Estimates, from a fitted model

Each compound, then its ML-estimated thermal conductivity λ [W/(cm K)]
CsMgF$_3$ is 0.023
F$_2$La$_2$Mn$_3$O$_{15}$Te$_5$ is 0.011
Rb$_2$SnTe$_2$ is 0.0061
Pr$_6$Mg$_{23}$P is 0.049
Sr$_2$Ge$_{0.91}$Si$_{0.09}$ is 0.0079
Gd$_{0.98}$Sc$_{0.02}$VO$_4$ is 0.08
Eu$_2$ZrCuS$_5$ is 0.013
BaH$_4$SO$_6$ is 0.011
ZnK₂SnSe₄ is 0.009
KMnS$_6$ is 0.017
Sb2PdO6 is 0.18
GaAgHg$_2$Te$_4$ is 0.009
Tm$_3$Fe$_5$S$_{12}$ is 0.028
Al$_{0.9}$In$_{0.1}$N is 0.19
Cs2OsF6 is 0.011
Sr0.06Ca0.94F2 is 0.061